Estimates, from a fitted model

Table. ML-estimated band gap [eV].
P-1 NaAlW2O8: 4.2
K2La1.96Y0.04Sb2S9: 2.2
K8Zn13.46Cu4.54Sb28: 0.47
Cs0.2Rb1.8CuCl4: 2.0
SrCdGeSe4: 2.5
NaBi3Se5: 0.41
Na2Sn3(SeO3)4: 4.1
Mo0.8Cr0.2Si2: 0.31
Pnma RbInTe2O6: 3.9
GaP0.6As0.4O4: 6.0
R-3 Lu2.82Gd0.18ScO6: 5.8
Li2ZnSiS2Se2: 3.5
Na4PbI6: 3.1
Sr2ZnSe3: 2.8
CdSn2Se3: 0.8
Pnma Rb2C3HN3O3: 5.7
Ca3Al0.94Ga0.06As3: 1.4
Gd1.74Dy0.26SO6: 6.5
Rb2TeSe3: 1.7
P6_3/mmc PrCd2.85Zn0.15As3: 0.47
Cs4In2S5: 3.3
Li0.2Tl0.8Cu3TiSe4: 1.5
CuCl1.9F0.1: 2.3
Al0.82Ga0.18As: 2.2